Surrogate-model predictions

1. baddeleyite-type HfO2, substitutional Nb on the Hf site next to a single F interstitial: estimated HSE06 (remark: shallow levels aren't counted) -1/-2 transition level relative to the CBM (downward) 1.01 eV